Machine-learning estimates, not calculations

ML-predicted r2SCAN run on ZrO2 in P21/c, Fe atom at an interstitial site [+2], monoclinic finished: migration enthalpy = 3.24 eV